Surrogate-model predictions

Nb2C(100)/YZn(100) junction; estimated r2SCAN+rVV10; work of separation: 3.3 J/m²
Pnnm Pd2B(010) on Imma BaAg2(011); estimated r2SCAN+rVV10; work of separation: 2.05 J/m²
Pa-3 PdAs2(100) on P4/mmm FeNi(101); estimated r2SCAN+rVV10; work of separation: 2.61 J/m²
P63/mmc Dy(0001) on Pm-3n Nb3Sn(111); estimated r2SCAN+rVV10; work of separation: 2.98 J/m²
Fm-3m Co(100) on P6/mmm YSi2(10-10); estimated r2SCAN+rVV10; work of separation: 3.77 J/m²
SiGe(110)/GdScO3(001) junction; estimated r2SCAN+rVV10; work of separation: 1.99 J/m²
Cu(111)/CuGaSe2(110) junction; estimated r2SCAN+rVV10 (remark: this method failed a lab check: work of separation); work of separation: 1.46 J/m²
Ag3PSe4(010)/RbHoS2(0001) junction; estimated r2SCAN+rVV10; work of separation: 0.31 J/m²
BiOI(001)/HfPdSn(100) junction; estimated r2SCAN+rVV10; work of separation: 0.7 J/m²
HfRu(110)/As(0001) junction; estimated r2SCAN+rVV10; work of separation: 2.16 J/m²
polar orthorhombic ZrO2(100)/PbTi3O7(001) junction; estimated r2SCAN+rVV10; work of separation: 1.61 J/m²
Nb3Ge(110)/NbAs(103) junction; estimated r2SCAN+rVV10; work of separation: 3.35 J/m²